Cs2Rb14SbAs7S20 in Cm; ML-r²SCAN; formation energy per atom -1.0 eV per atom
Cu$_2$Nb$_3$Se$_6$ in No. 36, Nb–Cu antisite pair, charge: 0; ML-r²SCAN; total energy change on exchanging the positions of two nearby atoms 2.8 eV
cubic pyrochlore cadmium niobate; ML-r²SCAN+rVV10; shear modulus G 86 GPa
MgTe$_2$ZnSb$_4$ in No. 7, temperature: 300; ML-r²SCAN; κ$_L$ (avg., isotopically pure, 300 K, r2SCAN-BTE) 4 W m-1 K-1
H-terminated diamond (001)–ScPt interface; ML-r²SCAN with HSE06 band edges (remark: this method failed a lab check); Schottky barrier Φ$_n$ 4.5 eV
crystalline Ti$_3$ScN$_4$ on top of a-HfO$_2$, with 7 O/nm² at the interface; ML-r²SCAN (remark: a learned potential made the glass); unrelaxed W$_{ad}$ 4.6 J/m²
Ba$_3$V$_2$O$_7$ in No. 139; ML-r²SCAN+U; electron band mass 2.2 m0
HfZr$_3$Sn$_4$O$_{12}$ in No. 7, F substituting for O (FO); an ML model of the study of a defect (r²SCAN+rVV10, against HSE06's band edges) (remark: further charges may be stable); mid-gap defect formation energy in the most favourable chemical-potential limit 0.3 eV
amorphous Se$_{37}$Ga$_{33}$Te$_{17}$Si$_{13}$; an ML model of a learned potential; ρ$_{mass}$ 4.4 g cm⁻³
Cs$_2$NbF$_6$ in No. 2; ML-r²SCAN+U; shear modulus G 9 GPa
Cu (100) contact to ML SnS; ML-r²SCAN+rVV10 with HSE06 band edges (remark: this method failed a lab check); Schottky barrier Φ$_n$ 0.8 eV
HfOs on top of a-Al$_2$O$_3$; ML-r²SCAN (remark: a learned potential made the glass; this method failed a lab check); gate electrode EWF 3.7 eV